Surrogate-model predictions for real and hypothetical materials (not simulated directly)

Ga₂SnTl₈ (No. 71)
functional: ML-r2SCAN
predicted Eg (with SOC): 0.0 eV

NaCuO2 (C2/m)
functional: ML-r²SCAN+U and HSE06
highest polar longitudinal optical phonon frequency: 736 1/cm

Bi₁₀U₄Ca (No. 139)
functional: ML-r²SCAN+U
square root of the mean-square Fermi velocity: 4.2 ×10⁵ m/s

Pt₃MgBa₅ (No. 10)
functional: ML-r2SCAN
ρ × λ (best axis): 46 ×10⁻¹⁶ Ω m²

Au₇Ga₃ (No. 12)
functional: ML-r2SCAN
interband imaginary permittivity ε″ at 3 eV: 9

Al₃Cu₂PdZrHf₂ (No. 38)
functional: ML-r2SCAN
real part of the dielectric constant at a wavelength of 633 nm: 1

CrSbCl6 (C2)
functional: ML-r²SCAN+U+rVV10
n-type DOS effective mass: 7 m_0

UCoTlS₃ (No. 63)
functional: ML-r2SCAN
V/N: 24 Å³ per atom

Pd₅CuIn₃Be₂ (No. 6)
functional: ML-r2SCAN
predicted Eg (with SOC): 0.0 eV

Rh₄Pt₂Ni₂Zn₆La₅ (No. 1)
functional: ML-r2SCAN
interband imaginary permittivity ε″ at 5 eV: 7.0

Cu₃BiO₄ (No. 14)
functional: ML-r²SCAN with spin–orbit coupling
spin-splitting energy ΔE (VB): 0.0 meV

Nb₂CaTe₃SeO₁₂ (No. 12)
functional: ML-r2SCAN
predicted minimum direct band gap with spin-orbit coupling: 2.7 eV